Estimates, from a fitted model

The room-temperature ML-estimated energy of formation of NaAsH6 is -0.04 eV/atom.

Answer: the room-temperature ML-estimated band gap of CaH6 is 5.51 eV.